{"compound": "CoBa₇ (111)", "space_group": "Fm3̄m, #225", "method": "an ML model of the study of adsorption in HSE06 (starting from r²SCAN's structures)", "ΔE_ads(OH) at the HSE06 level [eV]": -2.08}
{"compound": "cadmium titanate (101̄1)", "space_group": "R3̄m, #166", "method": "ML-RPBE", "RPBE-calculated adsorption energy E_ads for H₂O [eV]": -0.61}
{"compound": "U₂Sn₂O₇ (111)", "space_group": "Fd3̄m, #227", "method": "ML-RPBE", "oxygen adsorption energy calculated with the RPBE functional [eV]": 0.09}
{"compound": "CoV₆Au (312̄)", "space_group": "C2/m, #12", "method": "an ML model of the study of adsorption in HSE06+D4 (starting from r²SCAN's structures)", "E_ads(S) from HSE06+D4 [eV]": -3.65}
{"compound": "Ta₂N₃ (101̄)", "space_group": "P2₁/m, #11", "method": "ML-BEEF-vdW, on RPBE's structures", "adsorption energy ΔE_ads of CH₃ calculated with the BEEF-vdW functional [eV]": 0.16}
{"compound": "TiV₄W₃O₁₆ (011)", "space_group": "P1̄, #2", "method": "ML-RPBE", "carbon adsorption energy calculated with the RPBE functional [eV]": 3.78}
{"compound": "Hf₂Zr₂SnSb (100)", "space_group": "Pm3̄n, #223", "method": "ML-RPBE", "RPBE-calculated adsorption energy E_ads for OH [eV]": -1.97}
{"compound": "CuAsO (110)", "space_group": "Ama2, #40", "method": "ML-RPBE", "hydrogen adsorption energy calculated with the RPBE functional [eV]": -0.09}